Machine-learning estimates, not calculations

Q: What does surrogate HSE06 give for the Naᵢ-Sr(Si) associate in beta-Si₃N₄ (space group P6₃/m, no. 176) (remark: shallow levels aren't counted)?
A: The transition level above valence band (+1/0) is 1.05 eV.

Q: What does ML-predicted HSE06 give for Nb on Hf's site next to interstitial C in HfSiO4 (space group I41/amd)?
A: The binding energy (positive if they attract) (between neutral defects) is 1.33 eV.

Q: What does ML-predicted r2SCAN give for vanadium migration by the interstitial mechanism in HfO2 (space group P21/c) (monoclinic, charge +3)?
A: The migration barrier is 2.58 eV.

Task: estimate the ML-HSE06 result for the Si(In)-Se(As) associate in CuAu-type In₀.₅Ga₀.₅As (chemically ordered alloy).
Answer: binding energy (positive if they attract) (Fermi level at the conduction band's bottom) -0.57 eV

Task: estimate the ML-estimated HSE06 result for the Sc(C)-C(Si) associate in 4H-SiC.
Answer: binding energy (positive if they attract) (C_Si(0) + Sc_C(-1) → C_Si–Sc_C(-1)) 1.94 eV

Task: estimate the ML-predicted HSE06 result for the Se(N)-Na(B) associate in h-BN (space group P6₃/mmc, no. 194).
Answer: binding energy (positive if they attract) (Fermi level at mid-gap) 3.22 eV

Task: estimate the ML-predicted HSE06 result for B on In's site next to Mg on In's site in bixbyite In2O3 (space group Ia-3).
Answer: binding energy (positive if they attract) (between neutral defects) 0.51 eV

Q: What does surrogate HSE06 give for Ag on Si's site next to interstitial Co in diamond cubic Si (space group Fd-3m) (remark: shallow levels aren't counted)?
A: The transition level above valence band (0/-1) is 0.8 eV.